## CaFe2Sb2(AsO4)6(0001) (R-3, rhombohedral)
ML-r2SCAN+U results
estimated energy gap at the surface: 2.57 eV